Crystal & Space group & Case & Theory & Remark & Result \\
\hline
Y$_{7}$Sc$_{2}$In$_{7}$Se$_{24}$ & No. 4 & temperature: 300 & ML-r²SCAN+rVV10 & - & isotopically pure average lattice thermal conductivity at room temperature (r2SCAN, BTE) 0.66 W/mK \\
single-layer InSe contacted by As(0001) & - & - & ML-r²SCAN+rVV10 with HSE06 band edges & this method failed a lab check & electron injection barrier 0.51 eV \\
PtFe$_{7}$ & No. 225 & - & ML-DFT (PBEsol) & - & electron-phonon resistivity at 300 K 7.6 μΩ cm \\
K$_{3}$VO$_{3}$S & No. 11 & point defect N$_{O}$ & ML-r²SCAN with HSE06 band edges & further charges may be stable & (0/-) charge transition level above the VBM 1.83 eV \\